Formula	Functional	Remark	Interfacial work of separation [J m⁻²]
Cu(001) in contact with C40-type NbSi₂(112̄1)	ML-r2SCAN+rVV10	this method failed a lab check	3.23
Ni(111) in contact with MnP-type NiSi(011)	ML-r2SCAN+rVV10	this method failed a lab check	3.81
Os(0001) in contact with fluorite-type BaF₂(111)	ML-r2SCAN+rVV10	this method failed a lab check	0.59
Ni(001) on Nb2C(01−12) (anti-CdI2 structure)	ML-r2SCAN+rVV10	this method failed a lab check	4.14
Tl(0001) in contact with Ga-terminated 211 MAX-type Ti₂GaC(0001)	ML-r2SCAN+rVV10	this method failed a lab check	1.28
Sr(001) in contact with rhombohedral perovskite-type LaAlO₃(101̄4)	ML-r2SCAN+rVV10	this method failed a lab check	0.95
NiAl(110) in contact with Pt-terminated delafossite-type PtCoO₂(0001)	ML-r2SCAN+rVV10	this method failed a lab check	5.45
Au(001) in contact with rock salt-type TiN(001)	ML-r2SCAN+rVV10	this method failed a lab check	1.80